ML estimates for possibly hypothetical materials (not calculations):

| crystal | symmetry | method | highest longitudinal phonon frequency at gamma [cm-1] |
|---|---|---|---|
| YMn(CO3)2 | P-1 | ML-r2SCAN+U | 1623 |